Surrogate-model predictions

formula	space group	case	functional	remark	result
A-type La2O3	-	interstitial Cr next to interstitial H	ML-estimated HSE06	shallow levels aren't counted	+1/0 level, VBM-referenced 3.19 eV
diamond	-	substitutional magnesium on the carbon sublattice next to a F_i interstitial	ML-estimated HSE06	shallow levels aren't counted	transition level above valence band (0/-1) 1.85 eV
β-Ga2O3	-	C on O's site next to interstitial Fe	ML-predicted HSE06	-	binding energy, neutral complex from neutral partners 1.4 eV
Ge	Fd-3m	Cl in interstitial configuration with charge -1, diamond-cubic	estimated r2SCAN	-	migration barrier 1.14 eV
zinc-blende GaAs	F-43m	one Nb atom in place of a host Ga atom adjacent to the Ge_Ga substitutional defect	ML-HSE06	-	binding energy (positive if they attract) (Ge_Ga(+1) + Nb_Ga(+2) → Ge_Ga–Nb_Ga(+3)) -0.57 eV
4H-SiC	P63mc	As substituting for Si paired with the Cl_i defect at nearest-neighbour distance	ML-predicted HSE06	-	Fermi-level-dependent binding energy at the valence band's top -0.48 eV
SnO2	-	diffusing Pt interstitials with charge 0, rutile	ML-predicted r2SCAN	-	hopping barrier for long-range diffusion 0.79 eV
zinc-blende GaSb	-	interstitially diffusing N [-2]	ML-estimated r2SCAN	-	kinetic barrier to long-range diffusion 1.09 eV
periclase (MgO)	-	one Mg atom in an interstitial position as a nearest neighbour of the Fe_i defect	surrogate HSE06	-	energy released by the reaction Fe_i(+3) + Mg_i(+2) → Fe_i–Mg_i(+5) -2.01 eV
anatase TiO2	-	La atom occupying a Ti site next to a N atom occupying an O site	ML-estimated HSE06	-	binding energy (attraction positive) for La_Ti(-1) + N_O(+2) → La_Ti–N_O(+1) 0.34 eV
GaP	-	+2 state of interstitially diffusing Ca, zinc-blende	estimated HSE06	-	migration barrier 1.42 eV
tetragonal ZrO2	-	diffusion of interstitial vanadium, net charge +5	ML-HSE	-	migration barrier 2.38 eV